Learned estimates of DFT results.

amorphous SiO2/HfO2 with an oxide layer of 50% Lu and 50% Mg by ML-DFT-r2SCAN (remark: a learned potential made the glass; this method failed a lab check; the HfO2 is largely crystalline) → threshold voltage shift -0.292 V
a-SiO2/(Ag,Tl)O_x/a-HfO2 (Ag:Tl = 50:50 in the interlayer) by ML-DFT-r2SCAN (remark: a learned potential made the glass; this method failed a lab check; the HfO2 is largely crystalline) → threshold voltage shift -1.009 V
a-SiO2/(Li,Y)O_x/a-HfO2 (Li:Y = 75:25 in the interlayer) by ML-DFT-r2SCAN (remark: a learned potential made the glass; this method failed a lab check; the HfO2 is largely crystalline) → threshold voltage shift -0.757 V
a-SiO2/(Po,Ca)O_x/a-HfO2 (Po:Ca = 75:25 in the interlayer) by ML-DFT-r2SCAN (remark: a learned potential made the glass; this method failed a lab check; the HfO2 is largely crystalline) → threshold voltage shift -0.871 V
a-SiO2/bismuth oxide/a-HfO2 heterostructure with an interlayer cation sheet density of 3.6×10¹⁴ cm⁻² by ML-DFT-r2SCAN (remark: a learned potential made the glass; this method failed a lab check; the HfO2 is largely crystalline) → threshold voltage shift -0.719 V
a-SiO2/(Ce,Ge)O_x/a-HfO2 (Ce:Ge = 50:50 in the interlayer) by ML-DFT-r2SCAN (remark: a learned potential made the glass; this method failed a lab check; the HfO2 is largely crystalline) → threshold voltage shift -0.401 V
amorphous SiO2/HfO2 with an oxide layer of 75% P and 25% Sm by ML-DFT-r2SCAN (remark: a learned potential made the glass; this method failed a lab check; the HfO2 is largely crystalline) → threshold voltage shift -0.457 V
a-SiO2/(Ag,Be)O_x/a-HfO2 (Ag:Be = 75:25 in the interlayer) by ML-DFT-r2SCAN (remark: a learned potential made the glass; this method failed a lab check; the HfO2 is largely crystalline) → threshold voltage shift -0.816 V
a-SiO2/thulium oxide/a-HfO2 heterostructure with an interlayer cation sheet density of 3.6×10¹⁴ cm⁻² by ML-DFT-r2SCAN (remark: a learned potential made the glass; this method failed a lab check; the HfO2 is largely crystalline) → threshold voltage shift -0.244 V
a-SiO2/(Tb,La)O_x/a-HfO2 (Tb:La = 75:25 in the interlayer) by ML-DFT-r2SCAN (remark: a learned potential made the glass; this method failed a lab check; the HfO2 is largely crystalline) → threshold voltage shift -0.477 V
a-SiO2/(Li,Ta)O_x/a-HfO2 (Li:Ta = 50:50 in the interlayer) by ML-DFT-r2SCAN (remark: a learned potential made the glass; this method failed a lab check; the HfO2 is largely crystalline) → threshold voltage shift -0.634 V
a-SiO2/(Mo,Sn)O_x/a-HfO2 (Mo:Sn = 75:25 in the interlayer) by ML-DFT-r2SCAN (remark: a learned potential made the glass; this method failed a lab check; the HfO2 is largely crystalline) → threshold voltage shift -0.230 V
a-SiO2/(Tc,Te)O_x/a-HfO2 (Tc:Te = 75:25 in the interlayer) by ML-DFT-r2SCAN (remark: a learned potential made the glass; this method failed a lab check; the HfO2 is largely crystalline) → threshold voltage shift -0.336 V
a-SiO2/(Li,Ge)O_x/a-HfO2 (Li:Ge = 75:25 in the interlayer) by ML-DFT-r2SCAN (remark: a learned potential made the glass; this method failed a lab check; the HfO2 is largely crystalline) → threshold voltage shift -0.713 V
amorphous SiO2/HfO2 with an oxide layer of 50% Be and 50% Nb, at 10.9×10¹⁴ cations/cm² by ML-DFT-r2SCAN (remark: a learned potential made the glass; this method failed a lab check; the HfO2 is largely crystalline) → threshold voltage shift -0.029 V
amorphous SiO2/HfO2 with an oxide layer of 75% Y and 25% Cs by ML-DFT-r2SCAN (remark: a learned potential made the glass; this method failed a lab check; the HfO2 is largely crystalline) → threshold voltage shift -0.789 V
a-SiO2/(Lu,Nb)O_x/a-HfO2 (Lu:Nb = 50:50 in the interlayer) by ML-DFT-r2SCAN (remark: a learned potential made the glass; this method failed a lab check; the HfO2 is largely crystalline) → threshold voltage shift -0.066 V
a-SiO2/(Lu,Hg)O_x/a-HfO2 (Lu:Hg = 75:25 in the interlayer) by ML-DFT-r2SCAN (remark: a learned potential made the glass; this method failed a lab check; the HfO2 is largely crystalline) → threshold voltage shift -0.539 V
a-SiO2/(Yb,Na)O_x/a-HfO2 (Yb:Na = 75:25 in the interlayer) by ML-DFT-r2SCAN (remark: a learned potential made the glass; this method failed a lab check; the HfO2 is largely crystalline) → threshold voltage shift -0.715 V
a-SiO2/(Eu,Gd)O_x/a-HfO2 (Eu:Gd = 50:50 in the interlayer) by ML-DFT-r2SCAN (remark: a learned potential made the glass; this method failed a lab check; the HfO2 is largely crystalline) → threshold voltage shift -0.451 V
a-SiO2/(Ac,Ba)O_x/a-HfO2 (Ac:Ba = 75:25 in the interlayer) by ML-DFT-r2SCAN (remark: a learned potential made the glass; this method failed a lab check; the HfO2 is largely crystalline) → threshold voltage shift -0.826 V
a-SiO2/(Mo,V)O_x/a-HfO2 (Mo:V = 50:50 in the interlayer) by ML-DFT-r2SCAN (remark: a learned potential made the glass; this method failed a lab check; the HfO2 is largely crystalline) → threshold voltage shift -0.246 V
amorphous SiO2/HfO2 with an oxide layer of 50% Mo and 50% Pr by ML-DFT-r2SCAN (remark: a learned potential made the glass; this method failed a lab check; the HfO2 is largely crystalline) → threshold voltage shift -0.401 V
a-SiO2/(Sc,Zr)O_x/a-HfO2 (interlayer with Sc:Zr = 50:50 and 10.9×10¹⁴ cations cm⁻²) by ML-DFT-r2SCAN (remark: a learned potential made the glass; this method failed a lab check; the HfO2 is largely crystalline) → threshold voltage shift -0.088 V